Approximate values: calculated results with some random noise added.

For Ni migration by the interstitial mechanism in ZnTe (F-43m, zinc-blende, charge +1, unpaired electrons: 1) (remark: By the program's test, r2SCAN's top is a crossing of two electronic states, and not a smooth saddle), the migration barrier for 3D percolation at the approximate r2SCAN level of theory is 0.6 eV.
This section concerns Y-vacancy-assisted migration of Y-site Ca in rhombohedral YOF (q=-4) (remark: The guest and the vacancy have formal charges of one sign, so they may repel, and be kept together only by the definition), whose (0 0 1) in-plane migration barrier in approximate HSE06 is 2.74 eV.
This section concerns interstitial In diffusion in diamond-cubic C (q=+1) (remark: In r2SCAN a form with the displaced host atom further from the guest, or the host further rearranged, lies up to 0.6 eV below the lowest compact form; At the highest saddle the closed shell isn't the lowest electronic state; If the spin changes on the way, to 2 unpaired electrons, the barrier in r2SCAN could be as low as 4.68 eV; If the spin changes on the way, to 2 unpaired electrons, the barrier in HSE06 could be as low as 4.81 eV), whose migration barrier for 3D percolation in approximate HSE06 is 4.71 eV.
According to approximate r2SCAN, the migration barrier for 3D percolation for interstitial Na diffusion in rock-salt MgO (q=+1) equals about 0.58 eV.
Evaluating the (0 0 1) in-plane migration barrier for interstitial Be diffusion in rhombohedral YOF (q=+2) with approximate HSE06 gives 0.83 eV.
With the approximate r2SCAN functional, the (0 0 1) in-plane migration barrier for O-vacancy-assisted migration of O-site S in wurtzite BeO (q=0) (remark: At the highest saddle the closed shell isn't the lowest electronic state) works out to about 5.09 eV.
System: As migration by the interstitial mechanism in In2O3 (Ia-3, bixbyite, charge +5) (remark: r2SCAN's barrier changed by -0.31 eV from the smaller supercell to the larger, so it may not be converged in the cell's size; In r2SCAN a form with the displaced host atom further from the guest, or the host further rearranged, lies up to 0.2 eV below the lowest compact form); functional: approximate r2SCAN; migration barrier for 3D percolation: 1.67 eV.
The predicted migration barrier for 3D percolation for Ga-vacancy-assisted migration of Ga-site Sn in zinc-blende GaSb (q=-2), using approximate r2SCAN, is about 2.2 eV.
In the approximate r2SCAN description of interstitial Ge diffusion in ordered crystalline ZnGaInO4 (q=+2), the migration energy along [0 1 0] is about 1.64 eV.
In approximate HSE06, the (0 0 1) in-plane migration barrier associated with interstitial Cl diffusion in tetragonal SnO (q=-1) is about 0.2 eV.
The approximate r2SCAN data give the (0 0 1) in-plane migration barrier for Si migration by the vacancy mechanism in Co (P63/mmc, hcp, on Co's site, paired with a vacancy of Co) as 0.93 eV.
If approximate HSE06 is used for N-vacancy-assisted migration of N-site S in zinc-blende BN (q=+2), the resulting migration barrier for 3D percolation is 7.22 eV.
The approximate r2SCAN data give the (0 0 1) in-plane migration barrier for Hf migration by the vacancy mechanism in GaN (P63mc, wurtzite, on Ga's site, paired with a vacancy of Ga, charge -2) as about 2.95 eV.
The approximate r2SCAN number for the migration barrier for 3D percolation of interstitial Pt diffusion in fluorite-type CaF2 (q=+2) is about 2.00 eV.
With exchange and correlation described by approximate r2SCAN, the migration energy along [0 0 1] for interstitial Ag diffusion in rutile TiO2 (q=+1) is 0.31 eV.
The approximate r2SCAN functional places the (0 0 1) in-plane migration barrier for Zr migration by the interstitial mechanism in MoS2 (P63/mmc, bulk 2H, charge +2, unpaired electrons: 2) (remark: r2SCAN's barrier changed by -0.22 eV from the smaller supercell to the larger, so it may not be converged in the cell's size; The lowest form's or the saddle's largest moves, in the smaller cell and then in HSE06, add up to over 0.8 Å, so HSE06's value is less sure) at 1.18 eV.
When interstitial Cr diffusion in tetragonal SnO (q=+1, unpaired electrons: 3) (remark: If the spin changes on the way, to 5 unpaired electrons, the barrier in r2SCAN could be as low as 1.24 eV; If the spin changes on the way, to 5 unpaired electrons, the barrier in HSE06 could be as low as 1.06 eV) is treated with approximate r2SCAN, the (0 0 1) in-plane migration barrier is about 2.23 eV.
In approximate HSE06, the migration barrier for 3D percolation associated with Cr migration by the interstitial mechanism in SiC (F-43m, 3C, charge +1, unpaired electrons: 5) is 2.90 eV.
